Predictions of a model fitted to DFT for materials that may not exist.

Q: What does ML-r²SCAN+rVV10 give for Rh(111) bonded to Al-ended Nb2AlC(0001) (remark: this method failed a lab check)?
A: The interface separation energy is 5.10 J m⁻².

Q: What does ML-r²SCAN+rVV10 give for NiAl(110) bonded to TiAl-ended Ti3AlN(001) (remark: this method failed a lab check)?
A: The interface separation energy is 3.04 J m⁻².

Q: What does ML-r²SCAN+rVV10 give for Pb(111) bonded to VSi2(0001) (remark: this method failed a lab check)?
A: The interface separation energy is 1.41 J m⁻².

Task: estimate the ML-r²SCAN+rVV10 result for Sn(100) bonded to MgO(110) (remark: this method failed a lab check).
Answer: interface separation energy 1.03 J m⁻²

Task: estimate the ML-r²SCAN+rVV10 result for CoAl(110) bonded to Mo2N(101) (remark: this method failed a lab check).
Answer: interface separation energy 3.49 J m⁻²

Q: What does ML-r²SCAN+rVV10 give for Re(0001) on Y2Si2O7(110) (thortveitite structure) (remark: this method failed a lab check)?
A: The interface separation energy is 1.20 J m⁻².

Q: What does ML-r²SCAN+rVV10 give for Pt(001) on VB(111) (CrB structure) (remark: this method failed a lab check)?
A: The interface separation energy is 5.03 J m⁻².

Q: What does ML-r²SCAN+rVV10 give for Cu3Au(111) on HfO2(100) (polar orthorhombic hafnia structure) (remark: this method failed a lab check)?
A: The interface separation energy is 0.88 J m⁻².

Task: estimate the ML-r²SCAN+rVV10 result for Be(0001) on MgO(001) (rock salt structure) (remark: this method failed a lab check).
Answer: interface separation energy 0.48 J m⁻²

Q: What does ML-r²SCAN+rVV10 give for Zr(0001) bonded to Zr-ended CaZrO3(010) (remark: this method failed a lab check)?
A: The interface separation energy is 2.17 J m⁻².

Task: estimate the ML-r²SCAN+rVV10 result for Ru(0001) bonded to CaMoO4(112) (remark: this method failed a lab check).
Answer: interface separation energy 1.07 J m⁻²

Q: What does ML-r²SCAN+rVV10 give for Rh(111) bonded to VC(110) (remark: this method failed a lab check)?
A: The interface separation energy is 5.19 J m⁻².

Q: What does ML-r²SCAN+rVV10 give for Sr(111) on YB-ended YB2(11−21) (aluminium diboride structure) (remark: this method failed a lab check)?
A: The interface separation energy is 1.61 J m⁻².

Q: What does ML-r²SCAN+rVV10 give for Ag(111) bonded to MgSiN2(100) (remark: this method failed a lab check)?
A: The interface separation energy is 1.32 J m⁻².

Q: What does ML-r²SCAN+rVV10 give for Pd(111) bonded to Pd2Si(10−11) (remark: this method failed a lab check)?
A: The interface separation energy is 3.25 J m⁻².

Q: What does ML-r²SCAN+rVV10 give for Cu3Au(111) bonded to CaWO4(001) (remark: this method failed a lab check)?
A: The interface separation energy is 0.49 J m⁻².

Task: estimate the ML-r²SCAN+rVV10 result for Li(110) bonded to quartz-structured GeO2(0001) (remark: this method failed a lab check).
Answer: interface separation energy 1.90 J m⁻²

Q: What does ML-r²SCAN+rVV10 give for Ba(110) bonded to RuO2(101) (remark: this method failed a lab check)?
A: The interface separation energy is 3.04 J m⁻².

Task: estimate the ML-r²SCAN+rVV10 result for Pd(001) on C(111) (diamond structure) (remark: this method failed a lab check).
Answer: interface separation energy 2.24 J m⁻²

Q: What does ML-r²SCAN+rVV10 give for CoAl(110) bonded to baddeleyite-structured ZrO2(111) (remark: this method failed a lab check)?
A: The interface separation energy is 1.32 J m⁻².

Q: What does ML-r²SCAN+rVV10 give for Al(111) on B-ended AlB2(0001) (aluminium diboride structure) (remark: this method failed a lab check)?
A: The interface separation energy is 2.43 J m⁻².

Task: estimate the ML-r²SCAN+rVV10 result for CuZn(110) bonded to MoO2(010) (remark: this method failed a lab check).
Answer: interface separation energy 0.94 J m⁻²

Task: estimate the ML-r²SCAN+rVV10 result for TiAl(101) bonded to zinc blende-structured BN(110) (remark: this method failed a lab check).
Answer: interface separation energy 2.28 J m⁻²

Task: estimate the ML-r²SCAN+rVV10 result for Ir(111) on IrSi(011) (MnP structure) (remark: this method failed a lab check).
Answer: interface separation energy 3.93 J m⁻²